According to ML-r2SCAN+rVV10, amorphous Ge18Se39Sb43 (remark: a learned potential made the glass) has a mass per unit volume of 5.35 g/cc.
According to ML-HSE06, CuLa₂AlO₄N (I4/mcm, #140) has an estimated energy gap of 1.90 eV.
At the ML-r2SCAN level, a neutral N vacancy in Mg2TaN3 (Cmc21) (N-rich) shows a formation energy of 4.39 eV.
According to ML-r2SCAN+rVV10, a bilayer of PbV₂Se₄ (remark: this method failed a lab check) has an energy per unit area required to separate the layers of 0.381 J/m^2.
According to ML-r2SCAN+rVV10, Ge₁₄Sb₄₈Se₃₈ glass (at.%) (remark: a learned potential made the glass) has a modulus of elasticity in tension of 26.3 GPa.
According to ML-r2SCAN, Y₂Ag₂Se (R3̄m, #166) has a ħω_p of 3.61 eV.
According to ML-r2SCAN, the (0001) facet of Rb₂PbU₃O₁₂ (R3̄m, #166) (from the bulk band edges) has an E_vac − E_VBM of 5.31 eV.
At the ML-r2SCAN+rVV10 level, Ge₀.₉₅Hf₀.₀₅O₁.₅₀₅N₀.₃₃ glass (remark: a learned potential made the glass) shows an E_form of -1.52 eV per atom.
At the ML-r2SCAN+rVV10 level, Sr₇CaMg₂₄Se₃₂ (P4/mmm, #123) shows a mh* of 1.05 m_0.
According to ML-r2SCAN, Nb4GaP (P4/mcc) has a ħω_p of 3.35 eV.
At the ML-HSE06 level, K₃IrCl₆ (Immm, #71) shows an estimated energy gap of 3.41 eV.
According to ML-r2SCAN+rVV10, amorphous Si57Zr23Al20 oxynitride with 10% N (remark: a learned potential made the glass) has a mass per unit volume of 3.19 g/cc.
At the ML model of a dielectric-dependent hybrid with spin–orbit coupling level, the La₀.₅Bi₀.₅Al₀.₇₅Sc₀.₂₅O₃/PbHfO₃ interface, strained to K₀.₅Na₀.₅Ta₀.₇₅Nb₀.₂₅O₃ (001) (remark: this method failed a lab check) shows a CBO (PbHfO₃ relative to La₀.₅Bi₀.₅Al₀.₇₅Sc₀.₂₅O₃) of -0.65 eV.
At the ML-r2SCAN level, Mg and Ba on each other's sites in BaMg₂N₂ (P3̄m1, #164) (charge: 0) shows a defect formation energy E_form of a closely spaced antisite pair of 2.55 eV.
At the ML-r2SCAN level, MnRu₂S₆ (C2/m, #12) shows a bulk modulus of 70 GPa.
At the ML-r2SCAN level, Co34Zn12Al11 (P4/mmm) shows an E_form of -0.16 eV per atom.